Surrogate-model predictions

[estimated HSE06] m-HfO2, complex of Li on the Hf site and Ta at a Hf site: equilibrium binding energy at mid-gap = 0.94 eV